Estimated by a model fitted to DFT

Ni(111) bonded to Zr-ended Zr2SnC(0001) (211 MAX structure) by estimated r2SCAN+rVV10 (remark: this method has passed no lab check, and failed one on pairs that react) => work of separation (WoS) 4.82 J/m²
rhombohedral RbYS2(10-14)/orthorhombic Ag5SbS4(010) junction by estimated r2SCAN+rVV10 => work of interfacial separation 0.7 J/m²
cubic YB12(111)/orthorhombic Cu3Ge(100) junction by estimated r2SCAN+rVV10 => work of interfacial separation 3.15 J/m²
orthorhombic CaTiO3(100)/tetragonal Cu2CdSnS4(001) junction by estimated r2SCAN+rVV10 => work of interfacial separation 0.47 J/m²
tetragonal NbP(101)/L12 ThRh3(100) junction by estimated r2SCAN+rVV10 => work of interfacial separation 5.02 J/m²
hexagonal WC(10-10)/B2 PrMg(100) junction by estimated r2SCAN+rVV10 => work of interfacial separation 3.87 J/m²
cubic Cu3Au(100)/tetragonal TiAl(101) junction by estimated r2SCAN+rVV10 => work of interfacial separation 3.64 J/m²
Pm-3m HfIr3(100) on Pm-3m HoHg(110) by estimated r2SCAN+rVV10 => work of interfacial separation 3.99 J/m²
cubic AuZn(111)/cubic Ca(100) junction by estimated r2SCAN+rVV10 => work of interfacial separation 2.57 J/m²
hexagonal Hf(0001)/orthorhombic BaCO3(001) junction by estimated r2SCAN+rVV10 (remark: this method failed a lab check: work of separation) => work of interfacial separation 1.01 J/m²
hexagonal Zr5Ge3(10-10)/cubic GaAs(110) junction by estimated r2SCAN+rVV10 (remark: this method failed a lab check: work of separation) => work of interfacial separation 2.43 J/m²
tetragonal Ta2B(101)/cubic CdTe(111)A junction by estimated r2SCAN+rVV10 (remark: this method failed a lab check: work of separation) => work of interfacial separation 1.95 J/m²
Cmcm CaAg(001) on F-43m GaP(110) by estimated r2SCAN+rVV10 (remark: this method failed a lab check: work of separation) => work of interfacial separation 1.69 J/m²
rhombohedral Bi2Se3(0001)/orthorhombic CuSbS2(001) junction by estimated r2SCAN+rVV10 => work of interfacial separation 0.38 J/m²
Pd(111) bonded to ZrC(001) (rock salt structure) by estimated r2SCAN+rVV10 (remark: this method has passed no lab check, and failed one on pairs that react) => work of separation (WoS) 3.17 J/m²
tetragonal LaCuOS(101)/α-BaCu2S2(001) junction by estimated r2SCAN+rVV10 => work of interfacial separation 1.53 J/m²
P63/mmc Hf(0001) on P-42m AgIn5Se8(001) by estimated r2SCAN+rVV10 (remark: this method failed a lab check: work of separation) => work of interfacial separation 2.74 J/m²
cubic YPd3(100)/rock-salt LiF(100) junction by estimated r2SCAN+rVV10 (remark: this method failed a lab check: work of separation) => work of interfacial separation 0.79 J/m²
Pm-3n Nb3Sn(100) on Fm-3m Au(111) by estimated r2SCAN+rVV10 => work of interfacial separation 3.15 J/m²
tetragonal CoPt(001)/rhombohedral NiS(02-21) junction by estimated r2SCAN+rVV10 => work of interfacial separation 3.19 J/m²
Na(110) bonded to B-ended AlB2(0001) (aluminium diboride structure) by estimated r2SCAN+rVV10 (remark: this method has passed no lab check, and failed one on pairs that react) => work of separation (WoS) 2.02 J/m²
cubic V3Ge(100)/tetragonal Zr2Si(001) junction by estimated r2SCAN+rVV10 => work of interfacial separation 4.15 J/m²
fcc Ag(100)/cubic YSe(100) junction by estimated r2SCAN+rVV10 => work of interfacial separation 1.27 J/m²
C15 HfMo2(110)/orthorhombic MgSiN2(010) junction by estimated r2SCAN+rVV10 (remark: this method failed a lab check: work of separation) => work of interfacial separation 2.78 J/m²
α-Ti3AlC2(0001)/hexagonal La(0001) junction by estimated r2SCAN+rVV10 => work of interfacial separation 2.56 J/m²
C2/m TaTe2(20-1) on P3121 IrGe4(0001) by estimated r2SCAN+rVV10 => work of interfacial separation 1.01 J/m²
orthorhombic CaSc2O4(001)/SiC(100) [F-43m] junction by estimated r2SCAN+rVV10 => work of interfacial separation 2.06 J/m²
D03 LaMg3(111)/cubic LaMg2(100) junction by estimated r2SCAN+rVV10 => work of interfacial separation 1.82 J/m²
bcc Mo(110)/tetragonal Ti2N(210) junction by estimated r2SCAN+rVV10 => work of interfacial separation 4.38 J/m²
hexagonal ZnS(10-10) [4H polytype]/orthorhombic K2Se3(110) junction by estimated r2SCAN+rVV10 => work of interfacial separation 0.42 J/m²
bcc Cr(110)/hexagonal C(0001) junction by estimated r2SCAN+rVV10 => work of interfacial separation 1.22 J/m²
tetragonal Nb3B2(100)/rhombohedral CuInO2(01-12) junction by estimated r2SCAN+rVV10 (remark: this method failed a lab check: work of separation) => work of interfacial separation 3.1 J/m²